ML estimates for possibly hypothetical materials

ML-r2SCAN+rVV10 run on a-Hf0.71Zr0.19Ti0.1O2 (remark: a learned potential made the glass) finished: density = 8.24 g/cm³
ML-HSE06 with spin–orbit coupling run on HgxMg1−xTe (x = 0.5)–AlSb heterointerface, coherently strained to (001)-oriented InSb (remark: this method failed a lab check) finished: electron barrier from the first layer into the second = 0.44 eV
ML-r²SCAN run on MgZn2MoN4 (No. 31) (remark: without LO-TO splitting) finished: highest zone-center phonon frequency = 863 cm⁻¹
ML-r²SCAN run on MgZn6Ga8 (R-3), (0001) surface finished: work function = 4.17 eV
ML-r²SCAN run on La3Bi on amorphous SiO2 (remark: a learned potential made the glass; this method failed a lab check) finished: effective work function = 3.15 eV
ML-HSE run on TlTmS2 (0001) surface (No. 166), from the bulk band edges (remark: 4f levels left out) finished: ionization potential = 4.06 eV
ML-r2SCAN+rVV10 run on BaZnBi2 (310) surface (No. 139) finished: surface energy = 0.60 J/m²
ML-r2SCAN with HSE06 band edges run on Ca2PdO4 (Pbam), N on O's site (remark: further charges may be stable) finished: transition level above valence band (0/-1) = 2.00 eV